Output of a DFT surrogate

ZnGe(WO4)3 (R3c) / ML-DFT (r2SCAN) / electronic permittivity 3.98
Li6MoO6 (R-3) / ML-DFT (r2SCAN) / electronic permittivity by r2SCAN 3.73
Sr6La2Bi3Sb3 (C2) / ML-DFT (r2SCAN) / electronic permittivity 11.4
Ra2Mo2SOF8 (P2) / ML-hybrid DFT (HSE06) / electronic permittivity 3.27
Gd6WO12 (R-3) / ML-hybrid DFT (HSE06) / electronic permittivity 4.13
Ag3CuU12O32 (P222) / ML-DFT (r2SCAN) / electronic permittivity by r2SCAN 6.04
SrThAs2O8 (C2/m) / ML-DFT (r2SCAN) / electronic permittivity 3.16
BaAgBiF6 (P312) / ML-hybrid DFT (HSE06) / electronic permittivity 2.40
Ba(TeCN)Cl (P2_1/m) / ML-hybrid DFT (HSE06) / electronic permittivity 3.70
CoMnFe2V2O10 (Pmc2_1) / ML-hybrid DFT (HSE06) / electronic permittivity 5.32
SrMnSnF6 (P3) / ML-r²SCAN+U and HSE06 / electronic permittivity 2.72
SrNi2(PO4)2 (R-3) / ML-hybrid DFT (HSE06) / electronic permittivity 3.10
Cr2(PO4)Cl (P21/c) / ML-hybrid DFT (HSE06) / electronic permittivity 3.23
ScInS3 (Cm) / ML-DFT (r2SCAN) / electronic permittivity 6.46
Cu3Sc2AlO6 (P6_3/mcm) / ML-HSE06, on the structure from r²SCAN+U / electronic permittivity 4.65
Ca6Ge2O (P2_1/c) / ML-r²SCAN and HSE06 / electronic permittivity 11.4